Estimates for ideal, clean interfaces

{"formula": "tetragonal Ta2Se(001) on cubic ZrRh3(111)", "xc": "ML-estimated r²SCAN+rVV10", "work of separation [J/m²]": 1.68}
{"formula": "orthorhombic HfSi2(021) on cubic Au(100)", "xc": "ML-estimated r²SCAN+rVV10", "work of separation [J/m²]": 2.61}
{"formula": "RuAl(110)/LaScO3(100)", "xc": "ML-estimated r²SCAN+rVV10", "remark": "this method failed a lab check: a work of adhesion's change between two substrates", "work of separation [J/m²]": 1.6}
{"formula": "I41/amd WB(001) on R-3 BiI3(0001)", "xc": "ML-estimated r²SCAN+rVV10", "remark": "this method failed a lab check: work of separation", "work of separation [J/m²]": 0.37}
{"formula": "rhombohedral NaN3(11-20) on cubic AlP(110)", "xc": "ML-estimated r²SCAN+rVV10", "work of separation [J/m²]": 0.71}
{"formula": "tetragonal In(101) on rhombohedral Bi(0001)", "xc": "ML-estimated r²SCAN+rVV10", "work of separation [J/m²]": 0.56}
{"formula": "tetragonal Sn(110) on orthorhombic CaAg(001)", "xc": "ML-estimated r²SCAN+rVV10", "work of separation [J/m²]": 1.71}
{"formula": "monoclinic Ta2Se3(10-1) on rhombohedral Th3N4(0001)", "xc": "ML-estimated r²SCAN+rVV10", "remark": "this method failed a lab check: work of separation", "work of separation [J/m²]": 0.75}
{"formula": "cubic ScAl3(110) on tetragonal GeO2(110)", "xc": "ML-estimated r²SCAN+rVV10", "remark": "this method failed a lab check: work of separation", "work of separation [J/m²]": 1.97}
{"formula": "hexagonal NbSe2(0001) on cubic GeTe(100)", "xc": "ML-estimated r²SCAN+rVV10", "remark": "this method failed a lab check: work of separation", "work of separation [J/m²]": 0.44}
{"formula": "Rh(001)/GaN(11−20)", "xc": "ML-estimated r²SCAN+rVV10", "remark": "this method failed its lab check", "work of separation [J/m²]": 2.62}
{"formula": "hexagonal Zr5Ge3(10-10) on tetragonal NbGa3(001)", "xc": "ML-estimated r²SCAN+rVV10", "work of separation [J/m²]": 3.55}
{"formula": "cubic MgSe(100) on cubic RbF(100)", "xc": "ML-estimated r²SCAN+rVV10", "work of separation [J/m²]": 0.55}
{"formula": "cubic ScPt3(100) on trigonal CaZn2As2(10-11)", "xc": "ML-estimated r²SCAN+rVV10", "remark": "this method failed a lab check: work of separation", "work of separation [J/m²]": 1.92}
{"formula": "cubic Ni3Ge(110) on cubic Bi2Ir2O7(110)", "xc": "ML-estimated r²SCAN+rVV10", "work of separation [J/m²]": 3.11}
{"formula": "hexagonal NiAs(10-11) on hexagonal Mg(0001)", "xc": "ML-estimated r²SCAN+rVV10", "work of separation [J/m²]": 1.98}
{"formula": "cubic ZrN(100) on tetragonal Ga2Te5(101)", "xc": "ML-estimated r²SCAN+rVV10", "remark": "this method failed a lab check: work of separation", "work of separation [J/m²]": 1.23}
{"formula": "tetragonal MnPt(101) on cubic PrMg(100)", "xc": "ML-estimated r²SCAN+rVV10", "work of separation [J/m²]": 2.84}
{"formula": "tetragonal Gd2BiO2(101) on tetragonal TiAl(001)", "xc": "ML-estimated r²SCAN+rVV10", "work of separation [J/m²]": 2.79}
{"formula": "P63/mmc Ti3SiC2(0001) on F-43m CdTe(111)B", "xc": "ML-estimated r²SCAN+rVV10", "remark": "this method failed a lab check: work of separation", "work of separation [J/m²]": 2.88}
{"formula": "F-43m YPtSb(110) on P3121 Se(10-10)", "xc": "ML-estimated r²SCAN+rVV10", "work of separation [J/m²]": 1.24}
{"formula": "cubic K2Se(110) on trigonal Er2O2Se(01-11)", "xc": "ML-estimated r²SCAN+rVV10", "work of separation [J/m²]": 0.45}
{"formula": "orthorhombic FeSe2(001) on tetragonal Zr3GeO8(101)", "xc": "ML-estimated r²SCAN+rVV10", "work of separation [J/m²]": 0.93}
{"formula": "Fm-3m CaF2(110) on R-3m KErTe2(10-14)", "xc": "ML-estimated r²SCAN+rVV10", "work of separation [J/m²]": 0.53}